# Machine-learning estimates for possibly hypothetical materials (not calculations)

| Formula | Space group | Case | Theory | Remark | Result |
|---|---|---|---|---|---|
| C4H12AuN | P4/nmm | N on Au's site | ML-DD-RSH-CAM | further charges may be stable | (+/0) donor level above the valence band 1.72 eV |
| HfSr2Pt | P4/mmm | neutral Hf vacancy, Hf-rich | ML-PBEsol | - | E_form 1.43 eV |
| glassy In2O3–SnO2–SiO2 (61.3 mol% In2O3, 19.4 mol% SnO2, 19.4 mol% SiO2) | - | - | ML-r2SCAN+rVV10 | a learned potential made the glass | mass density 6.35 g/cm³ |
| Ra4As2O | I4mm, no. 107 | - | ML-r2SCAN+rVV10 | - | me* 0.244 mₑ |
| HfPoBi2S7 | P2/c, no. 13 | - | ML-r2SCAN+rVV10 | - | hole effective mass mh* 0.97 mₑ |
| InxGa1−xAs (x = 0.875)/GaAs1−xSbx (x = 0.25) heterostructure grown on InP(001) | - | - | ML-HSE06 with spin–orbit coupling | this method failed a lab check | valence band lineup (In0.875Ga0.125As measured from GaAs0.75Sb0.25) -0.19 eV |
| amorphous Sn62W17Si14Zn7 oxide | - | - | ML-r2SCAN+rVV10 | a learned potential made the glass | formation energy per atom (E_form) -1.96 eV per atom |
| Zn5(PO4)3Br | P63/m, no. 176 | - | ML-r2SCAN | - | shear modulus μ 42.7 GPa |
| glassy (SiO2)0.571(Y2O3)0.236(Sc2O3)0.193 | - | - | ML-r2SCAN | a learned potential made the glass | formation energy per atom (ΔEf) -3.42 eV per atom |
| a-SiO2/a-HfO2 heterostructure with a ternary oxide interlayer of 75 cation% Al and 25 cation% Pr | - | - | ML-r2SCAN | a learned potential made the glass; this method failed a lab check; the HfO2 is largely crystalline | Vth change -0.139 V |
| ZnBeSn2N4 | Pmc21, no. 26 | - | ML-HSE06 | - | formation enthalpy -0.14 eV per atom |
| glassy Si0.56Y0.35Ta0.09O1.14N0.49 | - | - | ML-r2SCAN | a learned potential made the glass | predicted E_gap (incl. tail states) 3.18 eV |
| Pt3Ba/a-Al2O3 stack | - | - | ML-r2SCAN | a learned potential made the glass; this method failed a lab check | EWF 3.65 eV |
| Al4SiO8 | C2/m, no. 12 | neutral V_O, O-rich | ML-r2SCAN | - | E_form 6.66 eV |
| ScBiS3 | Pnma, no. 62 | - | ML-r2SCANh | - | static k value 29.6 |
| glassy Ga13Sb17Te60Se10 (at.%) | - | - | an ML model of a learned potential | - | mass density 5.65 g/cm³ |
| Si1−xGex (x = 0.15625)/Si1−xGex (x = 0.71875) heterostructure grown on Si0.59Ge0.41(001) | - | - | ML-HSE06 with spin–orbit coupling | this method failed a lab check | valence band lineup (Si0.84375Ge0.15625 measured from Si0.28125Ge0.71875) -0.47 eV |
| Pt3Sn (111) on top of 4H-structured silicon carbide (10−10) | - | - | ML-r2SCAN+rVV10 | this method failed a lab check | work of separation W_sep 3.24 J/m² |
| Si2TeS3 | P2221, no. 17 | - | ML-r2SCAN+rVV10 | - | me* 0.60 mₑ |
| monoclinic indium germanate (010) on an orthorhombic Ir2Si (100) substrate | - | - | ML-r2SCAN+rVV10 | this method failed a lab check | work of separation W_sep 2.39 J/m² |
| BiInTeS2 | P21/m | Ni on In's site, in the growth that favours it most | ML-r2SCAN+rVV10 with HSE06 band edges | further charges may be stable | formation energy with the Fermi level at midgap 0.82 eV |
| Ge(SeO3)2 | P21/c, no. 14 | Nb_O | ML-HSE06 | further charges may be stable | (0/-) acceptor level above the valence band 4.08 eV |
| NaBaSr4SiSe5 | Amm2, no. 38 | - | ML-r2SCAN | - | compression modulus 37.2 GPa |
| β-Na3SbS4 | - | - | ML-HSE06 | - | ε∞ 4.27 |
| Na2TaCuO4 | Pm | - | ML-r2SCAN | - | isotopically pure average lattice thermal conductivity at 300 K (r2SCAN, BTE) 3.2 W/(m K) |
| Ra2InO3F | P4/nmm, no. 129 | at 300 K | ML-r2SCAN | - | isotopically pure lattice thermal conductivity 1.91 W/(m K) |
| AuVO4 | P2/c | - | ML-HSE06 | - | predicted VBM–CBM gap 2.50 eV |
| glassy (ZnO)0.379(In2O3)0.183(SnO2)0.296(WO3)0.142 | - | - | ML-r2SCAN+rVV10 | a learned potential made the glass | elastic modulus (E) 100 GPa |
| glassy Ge33Si38Se29 (at.%) | - | - | ML-r2SCAN+rVV10 | a learned potential made the glass | mass density 4.01 g/cm³ |
| olivine Mn2GeS4 | - | - | ML-r2SCAN | - | hole effective mass mh* 1.23 mₑ |
| Zr3S | R-3m, no. 166 | - | ML-r2SCAN | - | shear modulus μ 50 GPa |
| Ni4Ta5O18 | P42/mnm, no. 136 | - | ML-r2SCAN | - | shear modulus μ 94 GPa |